Estimated by a model fitted to DFT

crystal	symmetry	case	functional	remark	result
BN	F-43m	Hf on B's site next to interstitial Cu	ML-predicted HSE06	shallow levels aren't counted	transition level below conduction band (+2/+1) 2.23 eV
Hf0.5Zr0.5O2 in hafnia's polar orthorhombic form, with Hf and Zr in alternate (001) planes	-	W_Hf-Cu_i complex	ML-estimated HSE06	shallow levels aren't counted	depth of the +3/+2 level below the CBM 2.63 eV